None of the values below was calculated or measured; each is a machine-learned estimate of what the named method would yield. Some random noise has been added.

Q: What is the ML-estimated r2SCAN meta-GGA segregation energy for a single Cr interstitial at an interface site in the TaGe2/Ge(111) stack (remark: an idealized interface)? A: -3.0 eV.
Checked the ML-estimated r2SCAN meta-GGA segregation energy (minimum dopant energy over interface sites minus its energy within the semiconductor) for a single B interstitial where VN meets Si(110) (remark: an idealized interface) and got -3.2 eV.
Based on ML-estimated r2SCAN meta-GGA, the solute segregation energy (energy with the dopant at its preferred interface site less that with it in the semiconductor) for an interface between amorphous Zr0.9Al0.1O1.95 and Si(100) containing a single Al interstitial (remark: an idealized interface; a learned potential made the glass) is estimated at about -1.8 eV.
ML-estimated r2SCAN meta-GGA predicts the solute segregation energy (energy with the dopant at its preferred interface site less that with it in the semiconductor) for the amorphous Sc0.8Y0.2O1.5/Si(100) interface with a single Te atom replacing Si (remark: an idealized interface; a learned potential made the glass) to be about -1.1 eV.
In the ML-estimated r2SCAN meta-GGA description of an interstitial Zn atom at the junction of ScNi2Ga (relaxed from COD 1523490) and Si(100) (remark: an idealized interface), the segregation energy (energy change on moving the dopant from inside the semiconductor to its most stable interface site) is -2.0 eV.
For an extra B atom between lattice sites at the junction of Zn and Si(111) (remark: an idealized interface), ML-estimated r2SCAN meta-GGA gives the interface segregation energy (lowest-energy interface site minus semiconductor bulk site) as -2.2 eV.
ML-estimated r2SCAN meta-GGA predicts the segregation energy (final minus initial energy as the dopant leaves the semiconductor interior for the best interface site) for a single B atom replacing Si at the junction of Ni2Si (Co2Si type) and SiGe(100) (remark: an idealized interface) to be -0.7 eV.
Our ML-estimated r2SCAN meta-GGA estimate of the segregation energy per dopant atom for substitutional Zn on the Si site at the interface of SiGe(110) with an overlayer of Hf2Cu (remark: an idealized interface) is -1.2 eV.
For one Mo atom in an interstitial position at the interface between TiAl (L10) and Si(111) (remark: an idealized interface), we find the ML-estimated r2SCAN meta-GGA best-site segregation energy (interface minus semiconductor interior) to be -2.7 eV.
For a single N interstitial located at the Si(111)/Li boundary (remark: an idealized interface), the segregation energy (dopant energy at the best interface site minus that inside the semiconductor) expected from ML-estimated r2SCAN meta-GGA is -2.4 eV.
For the dopant segregation energy (best interface site relative to the semiconductor interior, negative if the interface is preferred) of Sn at a site normally held by Si at the junction of amorphous La0.8Si0.2O1.6 and Si(100) (remark: an idealized interface; a learned potential made the glass), ML-estimated r2SCAN meta-GGA yields 0.1 eV.
Result for the Se_Si substitutional defect at the junction of YCu5 and Si(100) (remark: an idealized interface), ML-estimated r2SCAN meta-GGA level, best-site segregation energy: about -2.45 eV.
